Values estimated by a neural network for known or invented materials (not simulated directly)

amorphous B53N32C15 at 2.961 g/cm³
functional: ML-r²SCAN+rVV10
remark: a learned potential made the glass
energy of formation from the elements: -0.42 eV atom⁻¹

amorphous Al₁₆Co₅₈P₁₄Zn₁₂
functional: ML-r2SCAN meta-GGA
remark: a learned potential made the glass
energy of formation from the elements: -0.16 eV atom⁻¹

amorphous Ni₆₈P₁₄Si₁₈
functional: ML-r2SCAN meta-GGA
remark: a learned potential made the glass
energy of formation from the elements: -0.41 eV atom⁻¹

amorphous Ga₀.₈₉Ti₀.₁₁O₁.₅₅₅
functional: ML-r²SCAN+rVV10
remark: a learned potential made the glass
energy of formation from the elements: -2.16 eV atom⁻¹

amorphous B₀.₈P₀.₂O₁.₇
functional: ML-r²SCAN+rVV10
remark: a learned potential made the glass
energy of formation from the elements: -2.47 eV atom⁻¹

amorphous Hf₁₄Sb₁₃Se₄₃Sn₃₀
functional: ML-r²SCAN+rVV10
remark: a learned potential made the glass
energy of formation from the elements: -0.49 eV atom⁻¹

amorphous N₁₉Ni₈₁ (mass density 2.488 g cm⁻³)
functional: ML-r²SCAN+rVV10
remark: a learned potential made the glass
energy of formation from the elements: 0.27 eV atom⁻¹

amorphous Mg58Ge29Co13 oxide
functional: ML-r²SCAN+rVV10
remark: a learned potential made the glass
energy of formation from the elements: -2.41 eV atom⁻¹

amorphous Al59H32N9 at 1.821 g/cm³
functional: ML-r²SCAN+rVV10
remark: a learned potential made the glass
energy of formation from the elements: -0.21 eV atom⁻¹

amorphous Hf12Ge7Se81
functional: ML-r²SCAN+rVV10
remark: a learned potential made the glass
energy of formation from the elements: -0.36 eV atom⁻¹

amorphous B₂₅Ti₁₁W₆₄
functional: ML-r2SCAN meta-GGA
remark: a learned potential made the glass
energy of formation from the elements: 0.07 eV atom⁻¹

amorphous Hf64Mn36 oxide
functional: ML-r²SCAN+rVV10
remark: a learned potential made the glass
energy of formation from the elements: -3.04 eV atom⁻¹

amorphous La68Si32 oxide
functional: ML-r²SCAN+rVV10
remark: a learned potential made the glass
energy of formation from the elements: -3.56 eV atom⁻¹

amorphous Y48Si30Ta22 oxide
functional: ML-r²SCAN+rVV10
remark: a learned potential made the glass
energy of formation from the elements: -3.43 eV atom⁻¹

amorphous In₀.₈₁Pb₀.₁₉O₁.₄₀₅
functional: ML-r²SCAN+rVV10
remark: a learned potential made the glass
energy of formation from the elements: -1.74 eV atom⁻¹

amorphous Co₈₁Nb₁₉
functional: ML-r2SCAN meta-GGA
remark: a learned potential made the glass
energy of formation from the elements: 0.08 eV atom⁻¹